These calculated values have been blurred a little, so none is exact.

Estimated segregation energy relative to bulk germanium for B in place of Ge or Si at the interface of Si0.5Ge0.5 on Ge(001) (1.55×10¹⁴ per cm²) (remark: the alloy is an ordered stand-in) (approximate r2SCAN meta-GGA): about 0.03 eV.
The approximate r2SCAN meta-GGA prediction for the segregation energy relative to bulk germanium of Bi in place of Ge at the interface of GaAs on Ge(001) (0.78×10¹⁴ per cm²) is -0.03 eV.
When Mg substituting for Ga or In at the In0.5Ga0.5P/GaAs(001) interface (0.78×10¹⁴/cm²) is treated with approximate r2SCAN meta-GGA, the segregation energy from bulk GaAs is -0.08 eV.
We consider interstitial Cu at the Si0.5Ge0.5/Si(001) interface (1.69×10¹⁴/cm²) (remark: another sort of site lies lower; the alloy is an ordered stand-in), for which the approximate r2SCAN meta-GGA segregation energy relative to bulk silicon is about 0.04 eV.
Approximate HSE06 hybrid DFT | interstitial Li at the Si0.75Ge0.25/Si(110) interface (1.19×10¹⁴/cm²) (remark: the alloy is an ordered stand-in) | segregation energy from bulk Si0.75Ge0.25 | 0.04 eV
If you need the segregation energy from bulk GaSb for Si substituting for Ga at the InAs/GaSb(001) heterointerface (1.33×10¹⁴/cm²), approximate HSE06 hybrid DFT gives about -0.05 eV.
The approximate HSE06 hybrid DFT value of the segregation energy from bulk In0.5Ga0.5As for Zn in place of Al, Ga or In at the interface of In0.5Al0.5As on In0.5Ga0.5As(001) (1.44×10¹⁴ per cm²) is 0.0 eV.
Note on Al substituting for Ga or In at the In0.5Ga0.5As/InP(001) interface (1.43×10¹⁴/cm²): segregation energy from bulk InP with approximate HSE06 hybrid DFT is about 0.02 eV.
Approximate r2SCAN meta-GGA predicts the segregation energy relative to bulk silicon for substitutional Mg on Ge or Si sites at the Ge/Si(110) interface (1.59×10¹⁴/cm²) to be about -0.99 eV.
For the segregation energy from bulk InP of Te in place of As or P at the interface of In0.5Ga0.5As on InP(001) (1.43×10¹⁴ per cm²), approximate r2SCAN meta-GGA yields -0.09 eV.
Method: approximate HSE06 hybrid DFT; property: segregation energy from bulk Si0.75Ge0.25; structure: Be in place of Ge or Si at the interface of Si0.75Ge0.25 on Si(001) (1.69×10¹⁴ per cm²) (remark: the alloy is an ordered stand-in); value: about 0.1 eV.
At the approximate HSE06 hybrid DFT level, the segregation energy from bulk GaN for Ge substituting for Al or Ga at the Al0.25Ga0.75N/GaN(0001) interface (2.85×10¹⁴/cm²) is 0.0 eV.
Density functional theory with approximate r2SCAN meta-GGA puts the segregation energy relative to bulk silicon for indium substituted for germanium or silicon at the interface of Si0.5Ge0.5 grown on Si(111) (1.95×10¹⁴/cm²) (remark: the alloy is an ordered stand-in) at -0.23 eV.
